These calculated values have been blurred a little, so none is exact

When carbon substituting for oxygen paired with a sulfur atom occupying an oxygen site in monoclinic HfO2 is calculated with approximate HSE06 (remark: C_O–S_O(+6) may not be converged; C_O–S_O(+4) may not be converged; a level of C_O–S_O may be missing), the energy of the +6/+4 transition above the valence band top is 2.26 eV.